Output of a DFT surrogate for known or invented materials (not simulated directly):

F incorporated on the Se sublattice in orthorhombic ordered GeSe0.5S0.5 (Pmc21, No. 26) was studied in an ML model of the study of a defect (r2SCAN+rVV10, against HSE06's band edges) (remark: further charges may be stable), where its defect formation energy at mid-gap under the most favorable growth conditions equals 1.2 eV.
amorphous Al36Mg30Zn18In16 oxide was studied in ML-r2SCAN+rVV10 (remark: a learned potential made the glass), where its density ρ equals 4.2 g/cm3.
A dilute Ni solute in Pt (Fm-3m) was studied in ML-DFT (r2SCAN), where its heat of solution with respect to the pure elemental solute equals -0.4 eV.
Within ML-DFT (r2SCAN), the interface between Ti5Ge3 and InGaP2(110) is found to have an interfacial energy of 0.2 J m-2.
Within ML-DFT (r2SCAN), amorphous Si53Al47 oxynitride with 15% N (remark: a learned potential made the glass) is found to have a formation energy per atom (ΔEf) of -2.7 eV atom⁻¹.
The (111) surface of Cu3Si (Pm-3m) was studied in ML-RPBE, where its O adsorption energy (RPBE) equals 0.4 eV.
Within ML-r2SCAN+rVV10 with HSE06 band edges, GeSe monolayer on a ZrSiS electrode (remark: this method failed a lab check) is found to have a φBn of 1.4 eV.
Within ML-hybrid DFT (HSE06), orthorhombic DySeO3Cl (Pnma, No. 62) is found to have an E_f of -2.1 eV atom⁻¹.
Within ML-r2SCAN+D3, amorphous Se-As-Sb (27 at.% As and 7 at.% Sb, balance Se) (remark: a learned potential made the glass) is found to have a formation energy per atom (ΔEf) of 0.0 eV atom⁻¹.
Within ML-hybrid DFT (HSE06), Li incorporated on the Cd sublattice in orthorhombic CdCu2SiTe2Se2 (Fmm2, No. 42) (remark: further charges may be stable) is found to have an acceptor ionization energy (0/-) of 0.0 eV.
orthorhombic In2V2Ti2Ca3O15 (Cmc21, No. 36) was studied in ML-HSEsol, where its E_f equals -2.8 eV atom⁻¹.
Within ML-DFT (r2SCAN), orthorhombic RuAl3SrO8 (Cmcm, No. 63) (remark: without LO-TO splitting) is found to have a maximum zone-center phonon frequency (no LO-TO splitting) of 882 cm-1.